Machine-learning estimates, not calculations

α-GaN, In-on-Ga substitution in the first coordination shell of Nb substituting for Ga / surrogate HSE06 (remark: shallow levels aren't counted) / ε(+1/0) above the valence band maximum: 2.72 eV
Y3Al5O12, interstitial Ca atoms, q = +2, garnet / ML-r2SCAN / migration energy: 0.89 eV
BN (space group F-43m), Nb on B's site next to O on N's site / ML-HSE06 / neutral complex dissociation energy: 2.6 eV
zinc-blende InP, Zr in interstitial configuration in the +2 charge state / surrogate HSE06 / migration barrier: 1.52 eV